Estimated by a model fitted to DFT

## Hf(0001)/Al-terminated Ta₂AlC(0001) (211 MAX type) interface
surrogate r2SCAN+rVV10 results
remark: this method has passed no lab check, and failed one on pairs that react
work of separation W_sep: 3.78 J m-2

## Pm-3m ScPt(110) on P21/c SrNb2O6(010)
surrogate r2SCAN+rVV10 results
remark: this method failed a lab check: work of separation
work of separation W_sep: 1.53 J m-2

## cubic NbIr₃(100) on cubic Na₃OCl(100)
surrogate r2SCAN+rVV10 results
remark: this method failed a lab check: work of separation
work of separation W_sep: 2.32 J m-2

## Pm-3m ScF3(110) on Pa-3 MgTe2(110)
surrogate r2SCAN+rVV10 results
work of separation W_sep: 0.92 J m-2